Learned estimates of DFT results:

formula & space group & case & method & remark & result \\
\hline
La5ZnMg4 & P4/mmm & - & ML-r²SCAN & - & shear modulus 20.8 GPa \\
BiNb3(AsO4)6 & R3 & - & ML-HSE & - & electronic permittivity 3.40 \\
hexagonal WS2(0001)/tetragonal Ca4Sb2O(001) & - & - & ML-r²SCAN+rVV10 with HSE06 band edges & - & valence offset (film less substrate) -1.07 eV \\
Zn2Sn & Pnma, no. 62 & Zn interstitial migration, path: the easiest & ML-r²SCAN on a learned potential's paths & - & migration barrier 0.08 eV \\
Ru(0001) on Si-ended Ti3SiC2(0001) (312 MAX structure) & - & - & ML-r²SCAN+rVV10 & this method failed a lab check & work of separation 4.85 J/m² \\
a-LuAlOxNy (Lu:Al = 50:50, O:N = 80:20) & - & - & ML-r²SCAN & a learned potential made the glass & static dielectric constant 13.0 \\
Mo3ZrN2 & Pm, no. 6 & (111) surface plane & ML-r²SCAN & - & surface energy 2.31 J/m² \\
beta-tungsten trioxide & Pbcn, no. 60 & Tb substituting for W, in the growth regime where the defect forms most readily & ML-r²SCAN with HSE06 band edges & further charges may be stable & formation energy with Fermi level in mid gap 4.91 eV \\
Nowotny–Juza LiZnP(110) with a hexagonal NiAs(10-10) overlayer & - & - & ML-r²SCAN+rVV10 with HSE06 band edges & this method failed a lab check & electron barrier 1.09 eV \\
a-Si0.09Sb0.18Te0.73 & - & - & ML-r²SCAN+rVV10 & a learned potential made the glass & density 5.46 g/cm³ \\
a-Ge0.23Sb0.13Te0.64 & - & - & ML-r²SCAN with HSE06's shift & a learned potential made the glass; this method failed a lab check & estimated Tauc gap 0.52 eV \\
Mg15Ti16RuO48 & P1, no. 1 & for T = 300 K & ML-r²SCAN & - & isotopically pure lattice thermal conductivity 6.4 W/(m K) \\